Machine-learning estimates, not calculations

crystal & method & remark & result \\
\hline
tetragonal WSi₂(110)/rhombohedral AgInO₂(011̄2) junction & ML-estimated r²SCAN+rVV10 & this method failed a lab check: work of separation & work per unit area to separate the interface into two free surfaces 1.81 J/m^2 \\
cubic La(100)/tetragonal Nb₃Si(100) junction & ML-estimated r²SCAN+rVV10 & - & work per unit area to separate the interface into two free surfaces 3.07 J/m^2 \\
cubic NbN(100)/D8m V₅Si₃(100) junction & ML-estimated r²SCAN+rVV10 & - & work per unit area to separate the interface into two free surfaces 3.27 J/m^2 \\
bcc Cs(111)/rhombohedral B(101̄1) junction & ML-estimated r²SCAN+rVV10 & this method failed a lab check: work of separation & work per unit area to separate the interface into two free surfaces 0.98 J/m^2 \\
rhombohedral Sb(0001)/cubic Si(110) junction & ML-estimated r²SCAN+rVV10 & this method failed a lab check: work of separation & work per unit area to separate the interface into two free surfaces 0.91 J/m^2 \\
antiperovskite Ti₃AlC(111)/tetragonal WSi₂(101) junction & ML-estimated r²SCAN+rVV10 & - & work per unit area to separate the interface into two free surfaces 3.95 J/m^2 \\
P63/mmc Ti2AlN(0001) on Fm-3m Ni(111) & ML-estimated r²SCAN+rVV10 & - & work per unit area to separate the interface into two free surfaces 5.71 J/m^2 \\
hexagonal TaB₂(101̄1)/bcc Li(111) junction & ML-estimated r²SCAN+rVV10 & - & work per unit area to separate the interface into two free surfaces 2.23 J/m^2 \\
rhombohedral LiPb(101̄1)/hexagonal YB₂(101̄1) junction & ML-estimated r²SCAN+rVV10 & - & work per unit area to separate the interface into two free surfaces 1.62 J/m^2 \\
AlB2-type YSi₂(101̄0)/hexagonal TaB₂(101̄1) junction & ML-estimated r²SCAN+rVV10 & - & work per unit area to separate the interface into two free surfaces 2.15 J/m^2 \\
NaCl-type ThGe(100)/β′-NbRu(110) junction & ML-estimated r²SCAN+rVV10 & - & work per unit area to separate the interface into two free surfaces 3.26 J/m^2 \\
Pd(111)–WSi₂(110) interface & ML-estimated r²SCAN+rVV10 & this method has passed no lab check, and failed one on pairs that react & reversible work per unit area to separate the interface into two free surfaces 4.26 J/m^2 \\
CaCu5-type ThIr₅(101̄0)/tetragonal Zr₂Si(211) junction & ML-estimated r²SCAN+rVV10 & - & work per unit area to separate the interface into two free surfaces 4.88 J/m^2 \\
fcc Co(111)/tetragonal GeO₂(100) junction & ML-estimated r²SCAN+rVV10 & this method failed a lab check: work of separation & work per unit area to separate the interface into two free surfaces 1.29 J/m^2 \\
Cu₃Au(111)–B-terminated MgB₂(0001) interface & ML-estimated r²SCAN+rVV10 & this method has passed no lab check, and failed one on pairs that react & reversible work per unit area to separate the interface into two free surfaces 3.59 J/m^2 \\
cubic YbHg(100)/tetragonal BaSrTi₂O₆(110) [perovskite (100)] junction & ML-estimated r²SCAN+rVV10 & this method failed a lab check: work of separation & work per unit area to separate the interface into two free surfaces 2.68 J/m^2 \\
Pnma Pt3Ge2(001) on I4/mmm NbGa3(101) & ML-estimated r²SCAN+rVV10 & - & work per unit area to separate the interface into two free surfaces 2.45 J/m^2 \\
cubic HoTl(110)/monoclinic Lu₂WO₆(101) junction & ML-estimated r²SCAN+rVV10 & this method failed a lab check: work of separation & work per unit area to separate the interface into two free surfaces 2.12 J/m^2 \\
Pm-3m PrMg(110) on Cmcm ScSi(010) & ML-estimated r²SCAN+rVV10 & - & work per unit area to separate the interface into two free surfaces 1.64 J/m^2 \\
hexagonal Mo₂GaC(0001)/L12 NbRh₃(110) junction & ML-estimated r²SCAN+rVV10 & - & work per unit area to separate the interface into two free surfaces 5.15 J/m^2 \\
Fm-3m YB12(111) on P63/mmc Zn(0001) & ML-estimated r²SCAN+rVV10 & - & work per unit area to separate the interface into two free surfaces 2.51 J/m^2 \\
hexagonal Ti₂AlC(0001)/rhombohedral RbErO₂(0001) junction & ML-estimated r²SCAN+rVV10 & this method failed a lab check: work of separation & work per unit area to separate the interface into two free surfaces 0.34 J/m^2 \\
F-43m CdSe(111)A on P63/mmc Li3P(0001) & ML-estimated r²SCAN+rVV10 & - & work per unit area to separate the interface into two free surfaces 1.17 J/m^2 \\
NaCl-type LaBi(100)/TaN(112̄0) (P6̄2m) junction & ML-estimated r²SCAN+rVV10 & - & work per unit area to separate the interface into two free surfaces 1.41 J/m^2 \\
Fe(110)–NbSi₂(112̄1) interface & ML-estimated r²SCAN+rVV10 & this method has passed no lab check, and failed one on pairs that react & reversible work per unit area to separate the interface into two free surfaces 4.06 J/m^2 \\
cubic Li₃Sb(111)/zinc-blende BeTe(111)B junction & ML-estimated r²SCAN+rVV10 & - & work per unit area to separate the interface into two free surfaces 0.92 J/m^2 \\
orthorhombic PtGe(001)/rhombohedral Sb(0001) junction & ML-estimated r²SCAN+rVV10 & - & work per unit area to separate the interface into two free surfaces 0.84 J/m^2 \\
monoclinic BiO₂(100)/rocksaline MgMoN₂(0001) junction & ML-estimated r²SCAN+rVV10 & - & work per unit area to separate the interface into two free surfaces 3.63 J/m^2 \\
Fd-3m C(110) on Fm-3m PbF2(110) & ML-estimated r²SCAN+rVV10 & - & work per unit area to separate the interface into two free surfaces 0.56 J/m^2 \\
α-W(110)/tetragonal MgF₂(101) junction & ML-estimated r²SCAN+rVV10 & this method failed a lab check: work of separation & work per unit area to separate the interface into two free surfaces 0.79 J/m^2 \\
cubic MgAu(110)/cubic V₃Ge(110) junction & ML-estimated r²SCAN+rVV10 & - & work per unit area to separate the interface into two free surfaces 3.03 J/m^2 \\
β′-TaRu(101)/cubic PbTe(100) junction & ML-estimated r²SCAN+rVV10 & this method failed a lab check: work of separation & work per unit area to separate the interface into two free surfaces 1.96 J/m^2 \\